an ML model of a dielectric-dependent hybrid+SOC gives the PbHfO₃–LaAl₀.₂₅Lu₀.₇₅O₃ heterointerface, strained to PbSnO₃ (001) (remark: this method failed a lab check) an electron barrier from the first layer into the second of 2.7 eV.